Estimated by a model fitted to DFT

At the ML-r2SCAN+rVV10 level, molybdenum digermanide (001) with a V3B2(100) overlayer shows a W_sep of 4.58 J/m2.
At the ML-r2SCAN+rVV10 level, lithium chloride (100) with a BST50(110) [perovskite (100)] overlayer shows a W_sep of 0.48 J/m2.
According to ML-r2SCAN+rVV10, P4/mbm Hf3Si2(111) on P4/mbm RbAlF4(100) (remark: this method failed a lab check: work of separation) has a W_sep of 0.95 J/m2.
At the ML-r2SCAN+rVV10 level, K2Pt(110) with an iron monoboride (001) overlayer (remark: this method failed a lab check: work of separation) shows a W_sep of 1.45 J/m2.
At the ML-r2SCAN+rVV10 level, Fm-3m Al(110) on R-3m PdCoO2(0001) shows a W_sep of 4.94 J/m2.
At the ML-r2SCAN+rVV10 level, copper germanium sulfide (010) with a tungsten carbide (11-20) overlayer (remark: this method failed a lab check: work of separation) shows a W_sep of 2.94 J/m2.
According to ML-r2SCAN+rVV10, I4/mmm Pa(101) on Pnnm CuSe2(001) has a W_sep of 4.32 J/m2.
According to ML-r2SCAN+rVV10, Cu3VS4(110) with a strontium metaniobate (010) overlayer has a W_sep of 0.62 J/m2.
At the ML-r2SCAN+rVV10 level, tin disulfide (0001) with a CaZn2P2(0001) overlayer shows a W_sep of 0.34 J/m2.
At the ML-r2SCAN+rVV10 level, sodium iodide (100) with an YPt3(110) overlayer (remark: this method failed a lab check: work of separation) shows a W_sep of 0.94 J/m2.
At the ML-r2SCAN+rVV10 level, cubic tantalum nitride (100) with a beryllium(10-11) overlayer shows a W_sep of 2.64 J/m2.
At the ML-r2SCAN+rVV10 level, Pm-3m LaPb3(110) on I23 Bi12GeO20(110) (remark: this method failed a lab check: work of separation) shows a W_sep of 1.57 J/m2.
According to ML-r2SCAN+rVV10, Pd7Se2(001) with a lanthanum dihydride (110) overlayer has a W_sep of 2.98 J/m2.
According to ML-r2SCAN+rVV10, La3TaO7(110) with a Co2FeAl(111) overlayer (remark: this method failed a lab check: work of separation) has a W_sep of 1.86 J/m2.
At the ML-r2SCAN+rVV10 level, niobium-tin(111) with a scandium monogermanide (001) overlayer shows a W_sep of 2.83 J/m2.
According to ML-r2SCAN+rVV10, Cmcm VB(010) on P4/nmm ZrSiSe(001) has a W_sep of 2.02 J/m2.
According to ML-r2SCAN+rVV10, RbHoO2(10-14) with a Ta5B6(010) overlayer (remark: this method failed a lab check: work of separation) has a W_sep of 1.14 J/m2.
According to ML-r2SCAN+rVV10, Co2FeAl(100) with a scandium arsenide (100) overlayer has a W_sep of 3.67 J/m2.
At the ML-r2SCAN+rVV10 level, tin selenide (010) (Cmcm) with a Zr5Al3C(10-10) overlayer (remark: this method failed a lab check: work of separation) shows a W_sep of 1.47 J/m2.
At the ML-r2SCAN+rVV10 level, I-4 Zr3Te(100) on I4/mmm VNi3(001) shows a W_sep of 3.49 J/m2.
According to ML-r2SCAN+rVV10, indium antimonide (110) with an iron(110) overlayer (remark: this method failed a lab check: work of separation) has a W_sep of 2.02 J/m2.
According to ML-r2SCAN+rVV10, ditantalum silicide (101) with a TiIr3(100) overlayer has a W_sep of 5.59 J/m2.
At the ML-r2SCAN+rVV10 level, calcium tungstate (001) with a Cr3C(011) overlayer (remark: this method failed a lab check: work of separation) shows a W_sep of 1.89 J/m2.
According to ML-r2SCAN+rVV10, lead(111) deposited on cobalt disilicide (111) (fluorite structure) (remark: this method has passed no lab check, and failed one on pairs that react) has a W_sep of 1.71 J/m2.